Estimated by a model fitted to DFT

- polar orthorhombic HfO2, W at a site normally held by Hf immediately neighbouring Ta on the Hf sublattice: ML-estimated HSE06 association energy for Ta_Hf(-2) + W_Hf(-3) → Ta_Hf–W_Hf(-5) 0.1 eV
- 4H-SiC [P63mc], Ge on Si's site next to Te on C's site: ML-HSE06 binding energy (attraction positive) for Ge_Si(0) + Te_C(+2) → Ge_Si–Te_C(+2) -0.08 eV
- diamond cubic Si [Fd-3m], vacancy of Si next to interstitial Na: estimated HSE06 binding energy (positive if they attract) (v_Si(-2) + Na_i(+1) → v_Si–Na_i(-1)) 1.32 eV
- α-GaN, nearest-neighbor pair of lithium replacing a gallium atom and barium replacing a gallium atom: estimated HSE06 pair binding energy at total charge +1 2.17 eV